Properties predicted by machine learning for real and hypothetical materials:

glassy As–Sb–Se–S (25 at.% As, 14 at.% Sb, 57 at.% Se and 4 at.% S) by ML-r2SCAN with HSE06's shift (remark: a learned potential made the glass; this method failed a lab check) => predicted Tauc band gap 1.5 eV
amorphous Zr55Ta45 oxide by ML-r2SCAN (remark: a learned potential made the glass) => static relative permittivity εr 22
amorphous Al65B35 oxynitride with 50% N by ML-r2SCAN+rVV10 (remark: a learned potential made the glass) => modulus of elasticity in tension 167 GPa
AlTaZr2C4(111) (P2/m) by ML-r2SCAN => work function 4.1 eV
InxGa1−xAs (x = 0.6875)/In0.5625Ga0.4375P0.5625Sb0.4375 heterojunction grown on InP(001) by ML-HSE06 with spin–orbit coupling (remark: this method failed a lab check) => valence band offset of In0.6875Ga0.3125As with respect to In0.5625Ga0.4375P0.5625Sb0.4375 -0.2 eV
Ba2Si9HgB2O18 (Pbca) by ML-r2SCAN (remark: without LO-TO splitting) => highest-frequency Γ mode without LO–TO splitting 1386 cm⁻¹
Si1−xGex (x = 0.96875)/Si1−xGex (x = 0.3125) heterojunction grown on Si0.25Ge0.75(110) by ML-HSE06 with spin–orbit coupling (remark: this method failed a lab check) => conduction band offset of Si0.6875Ge0.3125 with respect to Si0.03125Ge0.96875 -0.3 eV
Li4CrFe3Te6O19 (P-1), Fe migration by the interstitial mechanism, charge: 1, path: the easiest by ML-r2SCAN on a learned potential's paths => migration barrier 1.3 eV
glassy Si–As–S (20 at.% Si, 38 at.% As and 42 at.% S) by an ML model of a learned potential => specific mass 2.7 g/cm3
ordered Sr0.5Ca0.5F2 (P4/mmm) by ML-r2SCAN => predicted bandgap 7.5 eV
TlP5 (Pmc2_1), V_P center by ML-r2SCAN with HSE06 band edges (remark: further charges may be stable) => (+/0) CTL above the VBM 0.7 eV
Mg3TeSe2 (Cc), Bi_Mg center, under the most favorable growth conditions for the defect by ML-r2SCAN+rVV10 with HSE06 band edges (remark: further charges may be stable) => defect formation energy E^f for a mid-gap Fermi level 1.2 eV
amorphous Ni70Zr17P13 oxide by ML-r2SCAN+rVV10 (remark: a learned potential made the glass) => energy of formation ΔEf -2.3 eV per atom
InxGa1−xAs (x = 0.8125)/InxGa1−xP (x = 0.9375) heterojunction grown on AlP0.1875Sb0.8125(001) by ML-HSE06 with spin–orbit coupling (remark: this method failed a lab check) => valence band offset of In0.8125Ga0.1875As with respect to In0.9375Ga0.0625P 0.3 eV
amorphous Te70Y30 oxynitride with 37% N by an ML model of a learned potential => specific mass 4.9 g/cm3
Cr3Si on 3C-SiC(110) by ML-r2SCAN => specific interface energy γi 3.0 J m⁻²